Machine-learning estimates, not calculations

crystal & case & functional & remark & result \\
\hline
bixbyite In2O3 & La atom occupying an In site next to an extra, interstitial O atom & ML-predicted HSE06 & shallow levels aren't counted & energy of the 0/-2 transition above the valence band top 2.41 eV \\
monoclinic HfO2 & complex of iron on the hafnium site and niobium in place of one hafnium atom & ML-predicted HSE06 & shallow levels aren't counted & 0/-1 ionization level above the VBM 3.05 eV \\